Learned estimates of DFT results (not simulated directly)

Ge4La2Pd3Ru (P-4m2, tetragonal) by ML-r2SCAN -> formation energy -0.83 eV atom⁻¹
F4LiSTa (Imm2, orthorhombic) by ML-r2SCAN -> formation energy -2.95 eV atom⁻¹
Au2CoPt8Sb6 (Pmmm, orthorhombic) by ML-r2SCAN+rVV10 -> formation energy -0.24 eV atom⁻¹
CuMg3Si2 (Pbcm, orthorhombic) by ML-r2SCAN -> formation energy -0.08 eV atom⁻¹
Al2AmCl8 (P2/c, monoclinic) by ML-r2SCAN+rVV10 -> formation energy -2.05 eV atom⁻¹
LuO4Ru (P-4c2, tetragonal) by ML-r2SCAN -> formation energy -2.22 eV atom⁻¹
GeS6Y3 (Cmc2_1, orthorhombic) by ML-r2SCAN -> formation energy -1.84 eV atom⁻¹
AlC8Mn2NbTh8 (Pm, monoclinic) by ML-r2SCAN -> formation energy -0.40 eV atom⁻¹
C8H7O2RbTe (P2_1/c, monoclinic) by ML-r2SCAN -> formation energy -0.29 eV atom⁻¹
SiTc (Pm-3m, cubic) by ML-r2SCAN -> formation energy -0.39 eV atom⁻¹
Ni11Pt15Sn43 (Pm-3m, cubic) by ML-r2SCAN -> formation energy -0.32 eV atom⁻¹
Ho3P2Pa3Se14 (R-3, rhombohedral) by ML-r2SCANh -> formation energy -1.50 eV atom⁻¹
BiPdSr (P-6m2, hexagonal) by ML-r2SCAN+rVV10 -> formation energy -0.80 eV atom⁻¹
As2NSSr6 (P2_1/c, monoclinic) by ML-r2SCAN+rVV10 -> formation energy -1.34 eV atom⁻¹
Mg2Hg4Zn (P4/mmm) by ML-PBEsol -> formation energy -0.07 eV atom⁻¹
C2OTi3 (Immm, orthorhombic) by ML-r2SCAN -> formation energy -1.66 eV atom⁻¹
Cl4RuSc3 (I4/m, tetragonal) by ML-r2SCAN+rVV10 -> formation energy -1.78 eV atom⁻¹
BaSc3 (P-6m2) by ML-r2SCAN -> formation energy 0.16 eV atom⁻¹
iridium(IV) sulfide (IrS2) (Pnnm, orthorhombic) by ML-r2SCAN+U -> formation energy -0.44 eV atom⁻¹
AlMg2Ru2 (P4/mbm, tetragonal) by ML-r2SCAN -> formation energy -0.16 eV atom⁻¹
CaO5TeTi (C2/c, monoclinic) by ML-r2SCAN -> formation energy -2.49 eV atom⁻¹
Al8AsMg8N7S8 (P1, triclinic) by ML-HSE06 -> formation energy -1.28 eV atom⁻¹
cesium beryllium phosphate (CsBePO4) (Pna2_1, orthorhombic) by ML-r2SCAN -> formation energy -2.69 eV atom⁻¹
RbSr2BiS5 (Immm) by ML-r2SCAN+rVV10 -> formation energy -1.40 eV atom⁻¹